Learned estimates of DFT results (not first-principles results).

ML-DFT (r2SCAN) run on Cu2 Sc2 Sn1 in P3̄m1 finished: mean linear thermal expansion at 300 K = 13.8 ppm/K
ML-DFT (r2SCAN) run on SmCrOSe2 in Pnma finished: mean linear thermal expansion at 300 K = 9.9 ppm/K
ML-r2SCAN+rVV10 run on Be1 Ca8 Mn15 P16 in P1 finished: mean linear thermal expansion at 300 K = 11.8 ppm/K
ML-DFT (r2SCAN) run on Au4 Ir5 Pt15 in I4/mmm finished: mean linear thermal expansion at 300 K = 9.3 ppm/K
ML-r2SCAN, quasi-harmonic to first order run on Mg2Cu in P2/c finished: mean linear thermal expansion at 300 K by r2SCAN = 18.0 10⁻⁶/K
ML-r2SCAN, quasi-harmonic to first order run on B2 Cr1 Fe3 in Fmm2 finished: mean linear thermal expansion at 300 K by r2SCAN = 8.3 10⁻⁶/K
ML-DFT (r2SCAN) run on Ni2B3 in I4/m finished: mean linear thermal expansion at 300 K = 8.1 ppm/K
ML-DFT (r2SCAN) run on Ga5 Gd3 S12 in Ia3̄d finished: mean linear thermal expansion at 300 K = 9.5 ppm/K
ML-r2SCAN, quasi-harmonic to first order run on Li4MoSe5 in P-1 finished: mean linear thermal expansion at 300 K by r2SCAN = 30.2 10⁻⁶/K
ML-r2SCAN, quasi-harmonic to first order run on Ge1 Sc5 Te5 in C2/m finished: mean linear thermal expansion at 300 K by r2SCAN = 12.3 10⁻⁶/K
ML-r2SCAN+rVV10, quasi-harmonic to first order run on Al2 As2 Ga4 S3 Te3 in C2/c finished: mean linear thermal expansion at 300 K by r2SCAN = 7.4 10⁻⁶/K
ML-r2SCAN+rVV10 run on Cd1 Se1 in P6₃mc finished: mean linear thermal expansion at 300 K = 3.3 ppm/K
ML-r2SCAN, quasi-harmonic to first order run on Hf1 P1 Pt5 in P4/mmm finished: mean linear thermal expansion at 300 K by r2SCAN = 9.3 10⁻⁶/K
ML-r2SCAN+U run on La2 Mo1 O6 in I4̄2m finished: mean linear thermal expansion at 300 K = 8.8 ppm/K
ML-r2SCAN, quasi-harmonic to first order run on Au4 Cu4 Ge4 S3 Se9 in Cc finished: mean linear thermal expansion at 300 K by r2SCAN = 10.9 10⁻⁶/K
ML-r2SCAN, quasi-harmonic to first order run on B4 Sc1 V1 in P6/mmm finished: mean linear thermal expansion at 300 K by r2SCAN = 5.6 10⁻⁶/K